A fitted model's guesses for materials that may not exist (not simulated directly).

Calculations on hexagonal zirconium chromium silicide (ZrCr$_{3}$Si$_{2}$) in P6$_{3}$/mmc, #194 with ML-r2SCAN yield a total density of states (TDOS) at E$_{F}$ of 0.430 per eV per atom.
With ML-r²SCAN+U, we obtain for orthorhombic Cd(CuO)$_{2}$(PO$_{4}$)$_{2}$ in Fdd2, #43 a c-axis electron effective mass of 4.6 m0.
With ML-r²SCAN+rVV10 with HSE06 band edges, we obtain for the point defect $\mathrm{C_{P}}$ in cubic In$_{4}$SbP$_{3}$ in P$\bar{4}$3m, #215 (at the allowed chemical potentials that minimize its formation energy) (remark: further charges may be stable) a formation energy at the VBM for charge state +1 of 3.63 eV.
With ML-r2SCAN, we obtain for tetragonal CrMn$_{2}$Rh intermetallic in P4/mmm, #123 a d(log moment)/d(log volume) of 0.62.
Calculations on monoclinic Rb$_{2}$W(O$_{2}$)$_{4}$ in P2$_{1}$/c, #14 with ML-r²SCAN shifted to the HSE06 gap yield a threshold energy for direct absorption of 1 per micrometer of 4.29 eV.
With ML-r2SCAN, we obtain for trigonal titanium zirconium nitride (Ti$_{3}$ZrN$_{4}$) in P3m1, #156 a longitudinal acoustic velocity of 9.37 km s⁻¹.
Calculations on a Ti(10$\bar{1}$0) [P6$_{3}$/mmc]/NiSb(10$\bar{1}$0) [P6$_{3}$/mmc] junction, coincidence cell 4 with ML-r²SCAN+rVV10 yield a contact potential difference Φ(film) − Φ(substrate) of -0.77 eV.
With ML-r2SCAN, we obtain for Mg2O3 in R-3 an electron effective mass including polaronic renormalisation of 9.4 m0.